Surrogate-model predictions

Calculations on substitutional C on the O site and the Mo_La substitutional defect on neighbouring sites in hexagonal La2O3 with surrogate HSE06 (remark: shallow levels aren't counted) yield a ε(+1/0) − E_V of 3.18 eV.
With surrogate HSE06, we obtain for the Co interstitial and the Li interstitial side by side in monoclinic ZrO2 a defect-pair binding energy for Co_i(0) + Li_i(+1) → Co_i–Li_i(+1) of 0.16 eV.
With ML-HSE06, we obtain for Cl at an interstitial site and the Au_Si substitutional defect on neighbouring sites in silicon (remark: shallow levels aren't counted) a +1/0 ionization level above the VBM of 0.28 eV.
With ML-predicted HSE06, we obtain for a missing nitrogen atom paired with a lithium interstitial in orthorhombic Si2N2O (remark: shallow levels aren't counted) a transition level below conduction band (+2/+1) of 4.76 eV.
With surrogate r2SCAN, we obtain for Pd_i^+2 in LaAlO3 (space group R-3c) (rhombohedral) a kinetic barrier to long-range diffusion of 2.28 eV.
With surrogate HSE06, we obtain for Ca at a site normally held by Hf directly beside Zr on the Hf sublattice in polar orthorhombic HfO2 a binding energy (positive if they attract) (Fermi level at mid-gap) of 0.04 eV.
Calculations on migration of interstitial Sn in SiC (space group P63mc) (4H, charge +1) with surrogate r2SCAN yield a diffusion barrier of 3.12 eV.
With surrogate HSE06, we obtain for one Nb atom in place of a host Ga atom with the Li interstitial as its nearest neighbour in monoclinic Ga2O3 a neutral complex dissociation energy of 0.1 eV.
Calculations on a nearest-neighbor pair of silicon substituting for germanium and substitutional oxygen on the germanium sublattice in germanium with ML-HSE06 (remark: shallow levels aren't counted) yield a transition level below conduction band (-1/-2) of 0.04 eV.
With estimated r2SCAN, we obtain for B on interstitial sites in the +3 charge state in GeO2 (α-quartz) a migration barrier of 0.85 eV.
With surrogate HSE06, we obtain for migration of interstitial Bi in Y2O3 (space group Ia-3) (bixbyite, charge +1) a migration energy of 1.27 eV.
With ML-estimated HSE06, we obtain for a single Ca atom replacing Al directly beside substitutional Nb on the Al site in θ-Al2O3 (remark: shallow levels aren't counted) a transition level below conduction band (+2/+1) of 6.48 eV.
With ML-estimated HSE06, we obtain for the 1NN complex of the Ge-on-Zn substitution with the In-on-Zn substitution in zinc-blende ZnSe a binding energy associated with Ge_Zn(+2) + In_Zn(+1) → Ge_Zn–In_Zn(+3) of -0.62 eV.
Calculations on substitutional As on the In site paired with substitutional Cd on the In site at nearest-neighbour distance in zinc-blende InP with ML-estimated HSE06 yield a binding energy (positive if they attract) (Fermi level at the valence band's top) of 0.65 eV.
With surrogate HSE06, we obtain for the Ga_Si-Se_O pair in α-quartz SiO2 a Fermi-level-dependent binding energy at mid-gap of 0.52 eV.
With ML-predicted r2SCAN, we obtain for vacancy-assisted Ga on Ta sites (with V_Ta) in Ta (space group Im-3m) (bcc) a migration barrier of 0.99 eV.
With ML-predicted HSE06, we obtain for the Al_C substitutional defect as a nearest neighbour of one Bi atom in place of a host C atom in cubic diamond (C) a defect-pair binding energy for Al_C(-1) + Bi_C(0) → Al_C–Bi_C(-1) of 0.17 eV.
Calculations on the C_N-Se_N pair in wurtzite AlN with ML-estimated HSE06 (remark: shallow levels aren't counted) yield a +1/0 ionization level above the VBM of 1.4 eV.
Calculations on P in interstitial configuration, q = +1 in crystalline InGaZnO4, with Ga and Zn ordered in rows with ML-r2SCAN yield a hopping barrier for long-range diffusion of 1.11 eV.
With estimated HSE06, we obtain for Sb on Ga's site next to interstitial H in wurtzite GaN a binding energy of the +3 complex of -0.93 eV.
Calculations on Se on S's site next to interstitial vanadium (V, which isn't a vacancy) in zinc-blende ZnS (space group F-43m) with surrogate hybrid DFT (HSE06) (remark: shallow levels aren't counted) yield a transition level below conduction band (+2/+1) of 2.03 eV.
With estimated HSE06, we obtain for a nearest-neighbor pair of a fluorine atom at an interstitial site and carbon in place of one indium atom in bixbyite In2O3 (space group Ia-3) (remark: shallow levels aren't counted) a thermodynamic +1/0 level above the valence band of 1.14 eV.
With surrogate HSE06, we obtain for substitutional Sc on the Zr site next to substitutional Lu on the Zr site in Hf0.5Zr0.5O2 in hafnia's polar orthorhombic form, with Hf and Zr in alternate (001) planes an equilibrium binding energy at the conduction band's bottom of -0.15 eV.
With ML-estimated r2SCAN, we obtain for Ta_int with charge +3 in SrTiO3 (tetragonal) a migration energy of 2.24 eV.
With ML-predicted r2SCAN, we obtain for S atom at an interstitial site with charge 0 in GaP (zinc-blende) a diffusion barrier of 1.01 eV.
Calculations on the Ag_Ga-V_As complex in zinc-blende GaAs with ML-HSE06 yield a binding energy (positive if they attract) (between neutral defects) of 2.19 eV.
With surrogate HSE06, we obtain for a Fe atom at an interstitial site beside a Cd_Si substitution in beta-Si3N4 a charge-conserving binding energy for Cd_Si(-1) + Fe_i(+1) → Cd_Si–Fe_i(0) of 2.27 eV.
Calculations on an Al_Zn substitution next to a F_i interstitial in wurtzite ZnO with ML-predicted HSE06 (remark: shallow levels aren't counted) yield a depth of the +1/0 level below the CBM of 2.46 eV.
Calculations on Ga on O's site next to W on Ce's site in fluorite CeO2 with surrogate HSE06 yield a pair binding energy (Ga_O(-1) + W_Ce(+2) → Ga_O–W_Ce(+1)) of 1.8 eV.